Estimates for ideal, clean interfaces

tetragonal TmOI(001) on orthorhombic OsP2(101) / estimated r²SCAN+rVV10 / ideal work of separation (W_sep) 0.38 J/m2
orthorhombic ZnSiN2(100) on 2H-AgAlO2(11-20) / estimated r²SCAN+rVV10 / ideal work of separation (W_sep) 2.22 J/m2